Compound; Space group; System; Theory; Result
MoCe3N6; #36; -; ML-r2SCAN; effective mass of holes 2.63 m_e
SiAg4Hg2GeS8; #7; -; ML-r2SCAN+rVV10; effective mass of holes 1.55 m_e
SrAlH5; Pna21; -; ML-r2SCAN; effective mass of holes 0.98 m_e
RbLuZnS3; Cmcm; -; ML-r2SCAN; effective mass of holes 0.90 m_e
strontium chromate(VI) (SrCrO4); #14; -; ML-r2SCAN; effective mass of holes 7.2 m_e
Cs2Na3H5; Cc; -; ML-r2SCAN+rVV10; effective mass of holes 3.5 m_e
Ga3In9K12Te2Se4S24; #2; carriers: holes; ML-HSE06 with spin-orbit coupling where it matters, averaged at 300 K, over all directions; average hole effective mass (HSE06) 4.7 m_e
YGaTeO6; P-31c; -; ML-r2SCAN; effective mass of holes 6.0 m_e
Al4ScP5; #36; -; ML-r2SCAN; effective mass of holes 0.97 m_e
Pb2ScLaO6; #26; -; ML-r2SCAN+U; effective mass of holes 2.56 m_e
C14H26CuO20S2; #2; -; ML-r2SCAN+rVV10; effective mass of holes 15.2 m_e
VIn2Cl2F2; #12; -; ML-r2SCAN+U; effective mass of holes 7.1 m_e
Sr16RbK3B12O36; #40; -; ML-r2SCAN; effective mass of holes 8.5 m_e
WK2I2Cl4; #139; -; ML-r2SCAN+U+rVV10; effective mass of holes 2.27 m_e
Sr4Ba2SeO9; #146; -; ML-r2SCAN; effective mass of holes 6.3 m_e
YLa3Si4O14; #1; -; ML-r2SCAN; effective mass of holes 7.5 m_e